| Formula | Symmetry | Case | Theory | Remark | Result |
|---|---|---|---|---|---|
| Fe3Ge on BP(110) | - | - | ML-r2SCAN with HSE06 band edges | this method failed a lab check | barrier height ΦBn 1.21 eV |
| Gd2O3 (gadolinium oxide) | C2/m | substitutional beryllium on the gadolinium site (BeGd) | ML-DFT-HSE06 | further charges may be stable | ε(0/+1) − Ev 0.82 eV |
| Al4In3N7 | P4/nmm | hydrogen in an interstitial position (H_i) | ML-DFT-HSE06 | further charges may be stable | ε(0/+1) − Ev 1.84 eV |
| NaCl (110) covered by ScAl3 (110) | - | - | ML-r2SCAN+rVV10 with HSE06 band edges | this method failed a lab check | barrier height ΦBn 1.45 eV |
| Mg3Cd(O2)4 | R-3 | (3-1-21) surface | ML-DFT-r2SCAN | - | surface formation energy 1.07 J/m2 |
| Co2Si (101) on CrN (100) | - | - | ML-r2SCAN+rVV10 | this method failed a lab check | work of separation 3.05 J/m2 |
| LaBiSbO6 | P-31c | - | ML-r2SCAN+rVV10 | - | heat of formation -2.08 eV atom⁻¹ |
| melt-quenched amorphous W8Ge12Te69S11 | - | - | ML-r2SCAN+rVV10 | a learned potential made the glass | mass density (ρ) 5.38 g cm⁻³ |
| GaN/In0.0625Al0.6875Ga0.25N on In0.3125Al0.6875N(0001) | - | - | ML-HSE06 with spin–orbit coupling | this method failed a lab check | conduction band offset Ec(In0.0625Al0.6875Ga0.25N) − Ec(GaN) 0.60 eV |
| LiBi3Te5 | C2/m | - | ML-r2SCAN+rVV10 | - | static dielectric constant κ 98 |
| TiAl (101) on rhombohedral BaTiO3 (11-20) | - | - | ML-r2SCAN+rVV10 | this method failed a lab check | work of separation 1.97 J/m2 |
| Ba2RhSb (111) surface | P4/mmm | - | ML-DFT-r2SCAN | - | WF 2.60 eV |